# A fitted model's guesses for possibly hypothetical materials (not calculations)

Formula & Space group & Functional & Onset of direct absorption at 1 per μm [eV] \\
\hline
triclinic Zn$_{7}$Be$_{8}$NiS$_{16}$ & P1, no. 1 & ML-r2SCAN shifted to the HSE06 gap & 2.47 \\
monoclinic CsTl$_{5}$I$_{6}$ & C2/m, no. 12 & ML-r2SCAN shifted to the HSE06 gap+SOC & 2.73 \\
monoclinic Rb$_{5}$AgS$_{3}$ & C2/c, no. 15 & ML-r2SCAN shifted to the HSE06 gap & 2.96 \\
orthorhombic TiSn$_{2}$O$_{6}$ & Pbcn, no. 60 & ML-r2SCAN shifted to the HSE06 gap & 4.50 \\
orthorhombic Ga$_{4}$As$_{2}$O$_{9}$ & Pbam, no. 55 & ML-r2SCAN shifted to the HSE06 gap & 5.18 \\
monoclinic Ag$_{2}$NiF$_{4}$ & P2$_{1}$/c, no. 14 & ML-r2SCAN shifted to the HSE06 gap & 3.71 \\
tetragonal Al$_{2}$AsS$_{4}$ & P4/nnc, no. 126 & ML-r2SCAN+rVV10 shifted to the HSE06 gap & 3.12 \\
C9H5Te5Mo & P-1 & ML-r2SCAN+rVV10 shifted to the HSE06 gap & 1.27 \\
monoclinic C$_{6}$H$_{18}$Cl$_{4}$P$_{2}$W & P2$_{1}$/c, no. 14 & ML-r2SCAN+rVV10 shifted to the HSE06 gap & 2.22 \\
Tl2CaPbCl6 & P42/mnm & ML-r2SCAN+rVV10 shifted to the HSE06 gap & 4.53 \\
orthorhombic HgZnAsBr & Pna2$_{1}$, no. 33 & ML-r2SCAN+rVV10 shifted to the HSE06 gap & 2.33 \\
triclinic C$_{20}$H$_{28}$MnRb$_{2}$O$_{26}$ & P$\bar{1}$, no. 2 & ML-r2SCAN+U+rVV10 shifted to the HSE06 gap & 3.62 \\
PdInF5 & C2/c & ML-r2SCAN shifted to the HSE06 gap & 3.56 \\
monoclinic C$_{8}$H$_{12}$Cs$_{2}$N$_{2}$O$_{13}$ & P2$_{1}$/m, no. 11 & ML-r2SCAN+rVV10 shifted to the HSE06 gap & 5.12 \\
monoclinic Ge$_{11}$H$_{11}$ClN$_{2}$O$_{4}$ & P2$_{1}$, no. 4 & ML-r2SCAN+rVV10 shifted to the HSE06 gap & 3.30 \\
monoclinic Ag$_{2}$Sc$_{2}$SnSe$_{6}$ & C2/m, no. 12 & ML-r2SCAN shifted to the HSE06 gap & 1.28 \\